Task: estimate the ML-DFT-r2SCAN result for monoclinic AgC₂LaO₆ (space group #15).
Answer: static εr 9.5

Task: estimate the ML-r2SCAN and HSE06 result for monoclinic Ba₂Nb₂O₈Tl (space group #9).
Answer: static εr 39.2

Q: What does ML-DFT-HSE06 give for tetragonal ordered Zn₀.₅Cd₀.₅O (space group #83)?
A: The static εr is 8.5.

Task: estimate the ML-DFT-r2SCAN result for Rb2Pb2(SeO3)3F2 (space group Cm).
Answer: static εr 17.4

Task: estimate the ML-r2SCAN+rVV10 and HSE06 result for orthorhombic NiRb₂S₂ (space group #72).
Answer: static εr 7.3

Q: What does ML-r2SCAN and r2SCAN+rVV10 give for orthorhombic IMoTaTe₃ (space group #59)?
A: The static εr is 14.7.

Task: estimate the ML-DFT-r2SCAN result for tetragonal AcCa₄I₂O₈Tm (space group #123).
Answer: static εr 17.0

Task: estimate the ML-DFT-r2SCAN result for orthorhombic O₂₀Si₇Ti₃ (space group #65).
Answer: static εr 14.4

Task: estimate the ML-r2SCAN and r2SCAN+rVV10 result for orthorhombic AlBa₃Sb₃ (space group #64).
Answer: static εr 17.7

Q: What does ML-DFT-HSE06 give for trigonal Ca₄Nb₂O₉ (space group #150)?
A: The static εr is 16.0.

Q: What does ML-r2SCAN+rVV10 and PBEsol+U give for monoclinic Ga₂S₉ (space group #15)?
A: The static εr is 6.9.

Q: What does ML-r2SCAN+rVV10 give for rhombohedral Cu₆NaS₄Tl (space group #166)?
A: The static εr is 14.6.